Approximate values from a learned model for possibly hypothetical materials:

Compound  Symmetry  Functional  Remark  Result
chalcopyrite BeGeP₂  -  ML-r2SCAN  -  average linear thermal expansion coefficient at 300 K 5 ppm/°C
Al₄ScIr₇  P1̄, triclinic  ML-r2SCAN  -  free-carrier plasma frequency 3.1 eV
K₀.₅Ag₀.₅Ta₀.₇₅Nb₀.₂₅O₃/Ag₀.₅K₀.₅NbO₃ heterojunction, strained to NdGaO₃ (001)  -  an ML model of a dielectric-dependent hybrid + spin-orbit coupling  this method failed a lab check  valence band step from K₀.₅Ag₀.₅NbO₃ to K₀.₅Ag₀.₅Ta₀.₇₅Nb₀.₂₅O₃ -0.2 eV
CsNb₂PSe₁₀  C2/c, monoclinic  ML-r2SCAN+rVV10  -  effective mass (holes) 4 m_0